Approximate values from a learned model (not calculations).

Crystal	Space group	System	Method	Remark	Result
amorphous BN0.6O0.6/GaN heterojunction	-	-	ML-r2SCAN with hybrid band edges	a learned potential made the glass; this method failed a lab check	conduction band discontinuity ΔE_c (positive if higher in B1O0.6N0.6) 3.87 eV
intermetallic Cr2Ir5Ru5	No. 156	-	ML-DFT-PBEsol	-	resistivity ρ at 300 K 13.7 micro-ohm cm
CrRhF6	R-3	-	ML-DFT-r2SCAN	-	hole effective mass m_p* 7.1 m_e
C4S2F12 (10-3)	No. 14	-	ML-r2SCAN+rVV10	-	surface energy σ 0.12 J/m^2
Sb(0001)/orthorhombic perovskite-structured CaTiO3(001)	-	-	ML-r2SCAN+rVV10 with HSE06 band edges	-	Schottky barrier to the conduction band 0.86 eV
LaCu4Ag8	I4/mmm	(103) surface	ML-DFT-r2SCAN	-	surface energy σ 1.11 J/m^2
intermetallic W2Co4Zn3	No. 87	-	ML-DFT-r2SCAN	-	plasma frequency ω_p 2.63 eV
titanium hydride (TiH)	No. 225	(110)-oriented surface	ML-DFT-r2SCAN	-	work function Φ 3.42 eV
SrNdCuS3	Pnma	neutral Sr vacancy, Sr-rich	ML-DFT-r2SCAN	-	energy of formation 5.89 eV
a-Sr20.2Nb11.5Ti6.5O61.8	-	-	ML-r2SCAN+rVV10	a learned potential made the glass	Young's modulus E 64 GPa
Ag5Sb3	P4/mmm	(001) surface	ML-DFT-r2SCAN	-	surface energy σ 0.34 J/m^2
Mo(110) on ZrO2(110) (polar orthorhombic hafnia structure)	-	-	ML-r2SCAN+rVV10	this method failed a lab check	work of interfacial separation per unit area 2.01 J/m^2